Values estimated by a neural network (not first-principles results)

When the U2RhFe3(10-10) surface (P63/mmc) is calculated with ML-PBEsol, the work function φ is 3.8 eV.
When ordered Al2Te0.5Se2.5 (P21212) is calculated with ML-r2SCAN+rVV10, the E_f is -0.9 eV atom⁻¹.